Compound & Theory & Remark & Result \\
\hline
non-crystalline Ta–Si–Y–O–N (16.7 at.% Ta, 11.2 at.% Si, 7 at.% Y, 46.3 at.% O and 18.9 at.% N) & ML-r2SCAN meta-GGA & a learned potential made the glass & estimated gap with tail states 2.78 eV \\
amorphous S86Ta14 oxide & ML-HSE06 hybrid DFT & a learned potential made the glass & estimated gap with tail states 4.81 eV \\
non-crystalline SiSeS (atomic ratio Si:Se:S = 13:49:38) & ML-HSE06 hybrid DFT & a learned potential made the glass & estimated gap without tail states 2.68 eV \\
amorphous Ge19Si5S76 & ML-r²SCAN+D3 & a learned potential made the glass & estimated gap without tail states 2.49 eV \\